Predictions of a model fitted to DFT for materials that may not exist.

At the ML-DFT-r2SCAN level, Al7CuRu16C8 (space group P-1) shows a cohesive energy (E_coh) of 6.17 eV atom⁻¹.
According to ML-DFT-r2SCAN, PtZr4Ga2Si (space group P4/mmm) has a cohesive energy (E_coh) of 5.64 eV atom⁻¹.
At the ML-DFT-r2SCAN level, LiSi6N4 (space group P1) shows a cohesive energy (E_coh) of 5.30 eV atom⁻¹.
According to ML-DFT-r2SCAN, Rh2Pt6Sc (space group C2/m) has a cohesive energy (E_coh) of 5.93 eV atom⁻¹.
At the ML-DFT-r2SCAN level, FeNiIrGa (space group F-43m) shows a cohesive energy (E_coh) of 5.10 eV atom⁻¹.
At the ML-r²SCAN+rVV10 level, Ni5Bi2Sb3Te5 (space group P1) shows a cohesive energy (E_coh) of 3.56 eV atom⁻¹.
At the ML-DFT-r2SCAN level, Ru2BeSi (space group Fm-3m) shows a cohesive energy (E_coh) of 5.79 eV atom⁻¹.
According to ML-DFT-r2SCAN, Rb2SiF7 (space group C2/c) has a cohesive energy (E_coh) of 4.25 eV atom⁻¹.
According to ML-DFT-r2SCAN, Zn5Pd2 (space group P4/mbm) has a cohesive energy (E_coh) of 2.52 eV atom⁻¹.
At the ML-DFT-r2SCAN level, LaCaO (space group C2/m) shows a cohesive energy (E_coh) of 4.98 eV atom⁻¹.
At the ML-DFT-r2SCAN level, Ra3V4O13 (space group C2/c) shows a cohesive energy (E_coh) of 5.89 eV atom⁻¹.
At the ML-DFT-r2SCAN level, Ca3Al2Si3Te12 (space group P212121) shows a cohesive energy (E_coh) of 3.50 eV atom⁻¹.
At the ML-DFT-r2SCAN level, ZnGa2Al4 (space group R-3m) shows a cohesive energy (E_coh) of 2.97 eV atom⁻¹.
According to ML-DFT-r2SCAN, Si4GeBPd12 (space group Pmn2_1) has a cohesive energy (E_coh) of 4.85 eV atom⁻¹.
According to ML-DFT-r2SCAN, Nd4O4Se3 (space group Amm2) has a cohesive energy (E_coh) of 6.20 eV atom⁻¹.
According to ML-DFT-r2SCAN, Ti4GaO (space group C2/m) has a cohesive energy (E_coh) of 5.27 eV atom⁻¹.
At the ML-DFT-r2SCAN level, Sc8CBi3O3 (space group P4/nmm) shows a cohesive energy (E_coh) of 5.40 eV atom⁻¹.
At the ML-DFT-r2SCAN level, CoNi2Al3 (space group Pnma) shows a cohesive energy (E_coh) of 4.69 eV atom⁻¹.
At the ML-DFT-r2SCAN level, NaBiWO4(SeO4) (space group I-4) shows a cohesive energy (E_coh) of 4.67 eV atom⁻¹.
At the ML-DFT-r2SCAN level, PbBi2CaO6 (space group R3) shows a cohesive energy (E_coh) of 4.23 eV atom⁻¹.
According to ML-DFT-r2SCAN, BaLa2SnSe6 (space group P21/m) has a cohesive energy (E_coh) of 4.64 eV atom⁻¹.
At the ML-DFT-r2SCAN level, Sn6Tl2S (space group I4/mmm) shows a cohesive energy (E_coh) of 2.95 eV atom⁻¹.
At the ML-DFT-r2SCAN level, TaTi4NbSe6S6 (space group R3m) shows a cohesive energy (E_coh) of 4.98 eV atom⁻¹.
At the ML-DFT-r2SCAN level, Sr3Pd2WC2O12 (space group C2/m) shows a cohesive energy (E_coh) of 5.68 eV atom⁻¹.